Machine-learning estimates, not calculations

Formula & Theory & Remark & Interface separation energy [J/m²] \\
\hline
Tl(0001) on Mo2N(001) (anti-anatase structure) & ML-estimated r²SCAN+rVV10 & this method has passed no lab check, and failed one on pairs that react & 1.61 \\